None of the values below was calculated or measured; each is a machine-learned estimate of what the named method would yield. Some random noise has been added.

Method: ML-predicted r2SCAN; property: relaxed film-substrate work of separation; structure: YB$_{6}$(111) covered first with H impurities at 4.3e14 cm⁻² and then with CuAu(101) (remark: not checked against measurements); value: about 1.12 J m-2.
Within ML-predicted r2SCAN, the impurity-modified work of separation for a layer of Al(111) on a substrate of VB(101) with 10.4 atoms/nm² of C sandwiched between them (remark: not checked against measurements) comes to 2.6 J m-2.
The short answer is that the ML-predicted r2SCAN+rVV10 work of adhesion (energy per area to part the interface into relaxed surfaces, leaving the impurity where the energy is lower) for a film of Zn(0001) on MoSi$_{2}$(110) with H at a coverage of 0.15 ML at the interface (remark: this method has passed no lab check, and failed one on pairs that react) is 1.79 J m-2.
The value we adopt for the ML-predicted r2SCAN relaxed separation work (lower of the values for leaving the impurity on the film or on the substrate) of Sb(0001) in contact with baddeleyite-structured HfO$_{2}$($\bar{1}$11) across an interface containing B at a dose of 9.2e14 cm^-2 (remark: not checked against measurements) is 0.3 J m-2.
Q: What is the ML-predicted r2SCAN+rVV10 relaxed work of separation (cost per unit area of detaching the film, with the impurity on the more favourable face) for AlN(11$\bar{2}$0) covered first with an amount of O equivalent to 1.14 ML and then with Sb(0001) (remark: this method failed its lab check)? A: about 0.93 J m-2.
Here the impurity-modified work of separation for the Ta(110)/YAlO$_{3}$(100) stack with O at 9.2 atoms per nm² between the layers (remark: this method failed a lab check: a work of adhesion's change between two substrates) is given by ML-predicted r2SCAN+rVV10 as about 1.51 J m-2.
